Machine-learning estimates, not calculations

Compound, Symmetry, System, Theory, Remark, Result
zinc-blende GaAs, -, vacant As site beside a Ca_Ga substitution, surrogate HSE06, shallow levels aren't counted, 0/-2 level relative to the VBM 1.07 eV
wurtzite AlN, -, C on Al's site next to Ti on Al's site, ML-HSE06, shallow levels aren't counted, -2/-3 charge-state transition energy above the VBM 5.13 eV
hexagonal La2O3, P-3m1, complex of phosphorus substituting for oxygen and an O_i interstitial, ML-HSE06, shallow levels aren't counted, transition level above valence band (+1/-1) 3.02 eV
anatase TiO2, -, Li on Ti's site next to interstitial Cr, ML-predicted HSE06, shallow levels aren't counted, position of the +1/0 level above the VBM 2.04 eV
bulk 2H-WS2, -, nearest-neighbor pair of F replacing a S atom and F on the S site, ML-predicted HSE06, shallow levels aren't counted, energy of the 0/-1 transition above the valence band top 1.5 eV
zinc-blende ZnSe, F-43m, C on Se's site next to Si on Zn's site, surrogate HSE06, shallow levels aren't counted, +1/0 thermodynamic level (from VBM) 0.28 eV
monoclinic HfO2, -, Na substituting for Hf next to a Ta atom occupying a Hf site, estimated HSE06, shallow levels aren't counted, -2/-3 charge-state transition energy above the VBM 5.26 eV
monoclinic ZrO2, P21/c, As on O's site next to a vacancy of O, surrogate HSE06, shallow levels aren't counted, -1/-2 charge-state transition energy above the VBM 5.15 eV